Compound, Space group, Method, Predicted band gap [eV]
TaNiTe4Pd5, P4/mbm, ML-DFT-r2SCAN, 0.00
Pt6AlSn, P4/mmm, ML-DFT-r2SCAN, 0.00
LiY3Zn4Ge3Au5, R3, ML-DFT-r2SCAN, 0.00
Y2Mg4Zr3Ni2Ru, P-3m1, ML-DFT-r2SCAN, 0.00